Properties predicted by machine learning for real and hypothetical materials (not first-principles results):

We ran ML-r2SCAN+rVV10 with HSE06 band edges on the yttrium(10-10)/1L bismuth oxyiodide contact (remark: this method failed a lab check) and found that its electron barrier is -0.72 eV. When TiVSi<sub>3</sub>Ni<sub>10</sub> (P4/mmm) is calculated with ML-r2SCAN, the plasma frequency is 2.18 eV.